At the ML-HSE06 hybrid DFT level, Ba2Cu2SeIF2 [No. 99] shows an estimated least direct gap of 2.34 eV. At the ML-r2SCAN meta-GGA level, Ta3Au4Si4 [No. 71] shows a universal anisotropy index of 1.00. At the ML-r2SCAN+rVV10 level, a cubic carbon(100)/zinc indium telluride (100) stack shows a shortest distance across of 2.06 Å. At the ML-r2SCAN+rVV10 level, a nickel diantimonide (010)/potassium oxide (110) stack shows an interface dipole of 3.11 eV. According to ML-r2SCAN+rVV10, Pnma TiSi(210) on Fm-3m Rh(100), fit 2 has a contact potential of -0.71 eV. According to ML-r2SCAN meta-GGA, MnPd5Pt2 [Pbam] has an elastic constant (C66) of 88.3 GPa. At the ML-r2SCAN+rVV10 level, a zirconium tritelluride (001)/AuSn4(001) stack shows a contact potential of 0.62 eV. According to ML-r2SCAN and r2SCAN+rVV10, CuInSiS4 [No. 82] has an electronic polarisability of 22.2 Å³ per formula unit. At the ML-HSE06 hybrid DFT level, Ca2SrN2 [No. 139] shows an electronic polarisability of 12.9 Å³ per formula unit. At the ML-r2SCAN meta-GGA level, Sr2Ag4GaAl3 [No. 115] shows an elastic constant (C66) of 18.9 GPa. At the ML-r2SCAN+rVV10 level, CuAlGeS4 [No. 82] shows an estimated gap slope with log volume of -0.68 eV. According to ML-r2SCAN meta-GGA, Bi2LiAlO5 [No. 36] has a strongest infrared line of 401 cm-1. According to ML-r2SCAN+U, Mg3CoRhO6 [No. 5] (absolute temperature 300 K) has a median speed (heat carriers) of 4.18 km/s. At the ML-r2SCAN meta-GGA level, TiCr3Ga2C2 [No. 156] shows an absorption of a small sphere in water (400 to 700 nm) of 11.8 μm²/μm³. According to ML-r2SCAN+rVV10, K2BeTh2Te6 [C2/m] has a widest phonon gap of 125 cm-1. At the ML-r2SCAN+rVV10 level, RaGd2O2 [Immm] shows an interband ε2 (2 eV) of 6.19.